formula & space group & theory & result \\
\hline
ScOsH5 & C2/c & ML-DFT-HSE06 & optical refractive index 2.81 \\
Sr2TiSiO6 & R-3c, no. 167 & ML-r²SCAN+U & energy difference between the first and second conduction bands 0.05 eV \\